compound; space group; method; result
ordered Sn₀.₇₅Si₀.₂₅O₂; I-42m; ML-r2SCAN, quasi-harmonic to first order; mean linear thermal expansion at 300 K by r2SCAN 4.0 10⁻⁶/K
NaVTe₂; C2/m; ML-r2SCAN+rVV10, quasi-harmonic to first order; mean linear thermal expansion at 300 K by r2SCAN 21.0 10⁻⁶/K
GaO; Pmmn; ML-r2SCAN, quasi-harmonic to first order; mean linear thermal expansion at 300 K by r2SCAN 7.6 10⁻⁶/K
Zr₂V₃Ir; R-3m; ML-r2SCAN, quasi-harmonic to first order; mean linear thermal expansion at 300 K by r2SCAN 6.1 10⁻⁶/K
Li₃Zn; Pm-3m; ML-r2SCAN, quasi-harmonic to first order; mean linear thermal expansion at 300 K by r2SCAN 32.2 10⁻⁶/K
MgAs₂N₄; R-3; ML-r2SCAN, quasi-harmonic to first order; mean linear thermal expansion at 300 K by r2SCAN 2.2 10⁻⁶/K
YZrO₃F; P2₁; ML-r2SCAN, quasi-harmonic to first order; mean linear thermal expansion at 300 K by r2SCAN 8.1 10⁻⁶/K
AcHf₁₃Mo₅W₄N₂₅; P4mm; ML-r2SCAN, quasi-harmonic to first order; mean linear thermal expansion at 300 K by r2SCAN 5.9 10⁻⁶/K
WP; Cmcm; ML-r²SCAN; mean linear thermal expansion at 300 K 5.9 ppm/K
mullite-type Bi₂Ga₄O₉; -; ML-r2SCAN, quasi-harmonic to first order; mean linear thermal expansion at 300 K by r2SCAN 5.1 10⁻⁶/K
FeAl₃Ge₂; Pbcn; ML-r²SCAN; mean linear thermal expansion at 300 K 12.4 ppm/K
GdHf4V3O12; I422; ML-r2SCAN+U; mean linear thermal expansion at 300 K 6.7 ppm/K
Sc₄Rh₃Ga; R-3m; ML-r2SCAN, quasi-harmonic to first order; mean linear thermal expansion at 300 K by r2SCAN 11.2 10⁻⁶/K
LuZr₁₅B₁₁; P-6m2; ML-r2SCAN, quasi-harmonic to first order; mean linear thermal expansion at 300 K by r2SCAN 6.6 10⁻⁶/K
CoFe3; P-4m2; ML-r²SCAN; mean linear thermal expansion at 300 K 10.8 ppm/K
Ba₂ZnGe₂OS₆; P-42₁m; ML-r²SCAN; mean linear thermal expansion at 300 K 10.6 ppm/K
Sc₃SiB₅; Imma; ML-r²SCAN; mean linear thermal expansion at 300 K 7.1 ppm/K
CuGe₃; Cmce; ML-r2SCAN, quasi-harmonic to first order; mean linear thermal expansion at 300 K by r2SCAN 14.1 10⁻⁶/K
MnSc₃; Pnma; ML-r2SCAN, quasi-harmonic to first order; mean linear thermal expansion at 300 K by r2SCAN 12.1 10⁻⁶/K
Hf3CuN; Cmcm; ML-r2SCAN, quasi-harmonic to first order; mean linear thermal expansion at 300 K by r2SCAN 7.4 10⁻⁶/K
Ti₃O; R32; ML-r2SCAN, quasi-harmonic to first order; mean linear thermal expansion at 300 K by r2SCAN 7.2 10⁻⁶/K
HfTi₄Ni; P4/mmm; ML-r²SCAN; mean linear thermal expansion at 300 K 8.7 ppm/K
ScIn₃Bi₄O₁₂; Pnma; ML-r2SCAN, quasi-harmonic to first order; mean linear thermal expansion at 300 K by r2SCAN 7.9 10⁻⁶/K
Tm₂FPt; P2₁/m; ML-r2SCAN, quasi-harmonic to first order; mean linear thermal expansion at 300 K by r2SCAN 11.9 10⁻⁶/K
Ca₈Cr₁₀Fe₃N₁₇; P4/m; ML-r²SCAN; mean linear thermal expansion at 300 K 8.3 ppm/K
Na₂ZnGePbS₅; P1; ML-r2SCAN+rVV10; mean linear thermal expansion at 300 K 18.4 ppm/K
MgTh3N; Cmcm; ML-r2SCAN, quasi-harmonic to first order; mean linear thermal expansion at 300 K by r2SCAN 9.6 10⁻⁶/K
RbMnV2O6; C2/c; ML-r2SCAN+U; mean linear thermal expansion at 300 K 10.8 ppm/K
Mg2Nb3Te2S6; Pnnm; ML-r2SCAN, quasi-harmonic to first order; mean linear thermal expansion at 300 K by r2SCAN 10.7 10⁻⁶/K
Tl₂KCrF₆; P1; ML-r2SCAN, quasi-harmonic to first order; mean linear thermal expansion at 300 K by r2SCAN 24.6 10⁻⁶/K
CdZn₂BeTe₄; I-42m; ML-r²SCAN; mean linear thermal expansion at 300 K 8.6 ppm/K
Hf₃Ga; Pm-3m; ML-r2SCAN+rVV10, quasi-harmonic to first order; mean linear thermal expansion at 300 K by r2SCAN 8.0 10⁻⁶/K